Estimates, from a fitted model

For each compound: ML-estimated out-of-plane lattice constant [Å]; ML-estimated enthalpy of formation [eV/at.]; ML-estimated bulk modulus [GPa]; ML-estimated Vickers hardness [HV]
Rb₃Rh₂F₉ (P6₃/mmc, #194) 6.90 -2.43 30.7 230
Ca₁.₄₉Nd₀.₅₁CoO₄ (I4/mmm, #139) 14.36 -2.56 130 723
Ta0.99Nb0.01 (P42/mnm) 6.15 -0.02 200 440
LuTiSb (I4/mmm) 11.94 -0.78 83 440
ErFe₃N₄O₁₂ (R32, #155) 11.38 -1.16 69 350
Ca₃YIr₂O₉ (P6₃/mmc, #194) 9.53 -2.42 147 1000
DyHg2Pt5 (I4/mmm) 9.67 -0.54 171 310
KGeSc₃S₇ (P6₃, #173) 9.75 -1.69 54 410
BiSbPdS₆ (P312, #149) 9.38 -0.26 41.0 170
Cs₃Ca₄C₃O₉F₅ (P6₃mc, #186) 8.23 -2.83 50 260
LaGe₄Fe₉ (I4/mcm, #140) 7.16 -0.23 124 730
CoGeAu₂S₄ (I4̄2m, #121) 10.35 -0.32 63 270
RbHgCl₃ (P3₂, #145) 11.60 -1.40 23.8 48
CdAgSn (P6̄2m, #189) 4.631 -0.04 68 180
CuCd₂GaTe₀.₀₄S₃.₉₆ (I4̄2m, #121) 10.59 -0.74 70 260
Al₁₇Fe₄Ho₅Si₆ (P4/mmm, #123) 8.00 -0.48 107 641